Cu5Zn2Al2 (#12)
functional: ML-r2SCAN meta-GGA
plasma energy: 7.47 eV

Dy2Nb3Si4 (P-31m)
functional: ML-r2SCAN meta-GGA
plasma energy: 2.54 eV

N4TiCu (#123)
functional: ML-r2SCAN meta-GGA
plasma energy: 3.79 eV

Hf3Pa2Te2 (C2/m)
functional: ML-r2SCAN meta-GGA
plasma energy: 2.13 eV